According to ML-r²SCAN+U, AlTcTaO6 (C2/m) has a hydrostatic pressure coefficient of the energy gap of -6 meV/GPa.

At the ML-r2SCAN meta-GGA level, RaNaTlPtO4 (Fmmm, orthorhombic) shows a hydrostatic pressure coefficient of the energy gap of 13 meV/GPa.

At the ML-r²SCAN+rVV10 level, Ba3Te2S (Immm) shows a hydrostatic pressure coefficient of the energy gap of -59 meV/GPa.

At the ML-r²SCAN+U level, LiMnVAg2O6 (P1, triclinic) shows a hydrostatic pressure coefficient of the energy gap of -1 meV/GPa.

According to ML-r2SCAN meta-GGA, Gd3NiGaS7 (P6_3, hexagonal) has a hydrostatic pressure coefficient of the energy gap of -17 meV/GPa.

At the ML-r2SCAN meta-GGA level, SrAlON (Pca2_1, orthorhombic) shows a hydrostatic pressure coefficient of the energy gap of 44 meV/GPa.

According to ML-r²SCAN+U, Cs3Rb3Mn2F14 (I-4, tetragonal) has a hydrostatic pressure coefficient of the energy gap of -10 meV/GPa.

At the ML-r²SCAN+U level, Zn2CuI2F4 (P-1, triclinic) shows a hydrostatic pressure coefficient of the energy gap of -26 meV/GPa.

At the ML-r2SCAN meta-GGA level, RbVO(SeO4)2 (P1, triclinic) shows a hydrostatic pressure coefficient of the energy gap of 6 meV/GPa.

According to ML-r²SCAN+rVV10, C12H12NiN3O5 (P-1, triclinic) has a hydrostatic pressure coefficient of the energy gap of -44 meV/GPa.

At the ML-r²SCAN+rVV10 level, TaSe2Cl2 (C2/m, monoclinic) shows a hydrostatic pressure coefficient of the energy gap of -83 meV/GPa.

At the ML-r²SCAN+rVV10 level, KRaAs (Pnma) shows a hydrostatic pressure coefficient of the energy gap of 106 meV/GPa.

According to ML-r2SCAN meta-GGA, RbNaMgCl4 (Pmc2_1, orthorhombic) has a hydrostatic pressure coefficient of the energy gap of 136 meV/GPa.

According to ML-r2SCAN meta-GGA, strontium metavanadate (C222, orthorhombic) has a hydrostatic pressure coefficient of the energy gap of -5 meV/GPa.

At the ML-r2SCAN meta-GGA level, YAlN2 (R-3m, rhombohedral) shows a hydrostatic pressure coefficient of the energy gap of -10 meV/GPa.

According to ML-r²SCAN+U, CdCoF6 (R-3, rhombohedral) has a hydrostatic pressure coefficient of the energy gap of -33 meV/GPa.

According to ML-r²SCAN+rVV10, RbHoS2 (R-3m) (remark: 4f levels left out) has a hydrostatic pressure coefficient of the energy gap of -45 meV/GPa.

At the ML-r2SCAN meta-GGA level, Sr2BiGaO6 (P2_1/c, monoclinic) shows a hydrostatic pressure coefficient of the energy gap of 44 meV/GPa.

At the ML-r2SCAN meta-GGA level, LiMgScMo3O12 (P-1, triclinic) shows a hydrostatic pressure coefficient of the energy gap of 3 meV/GPa.

At the ML-r²SCAN+rVV10 level, C10H8CdN6Se2 (P2_1/c, monoclinic) shows a hydrostatic pressure coefficient of the energy gap of -44 meV/GPa.

At the ML-r2SCAN meta-GGA level, BaV2S6 (Pc, monoclinic) shows a hydrostatic pressure coefficient of the energy gap of -37 meV/GPa.

At the ML-r2SCAN meta-GGA level, melilite-type Eu2MgSi2O7 shows a hydrostatic pressure coefficient of the energy gap of -3 meV/GPa.

At the ML-r²SCAN+U level, CaMn2In3AsO10 (Pnma, orthorhombic) shows a hydrostatic pressure coefficient of the energy gap of 6 meV/GPa.